{"compound": "BaLi₂Mg₄ (110) surface", "space_group": "I4/mmm, tetragonal", "method": "ML-r²SCAN", "E_vac − EF [eV]": 3.00}
{"compound": "Al₄C₃Ta₄ (10-11) surface", "space_group": "R-3m, rhombohedral", "method": "ML-r²SCAN", "E_vac − EF [eV]": 4.03}
{"compound": "BiO₁₁Sr₂V₃", "space_group": "P-1, triclinic", "system": "vanadium-site Si", "method": "ML-r2SCAN with HSE06 band edges", "remark": "further charges may be stable", "transition level ε(−/0) measured from the VBM [eV]": 1.17}
{"compound": "AlCu₆Ga", "space_group": "Pmm2, orthorhombic", "method": "ML-r²SCAN", "predicted energy band gap [eV]": 0.00}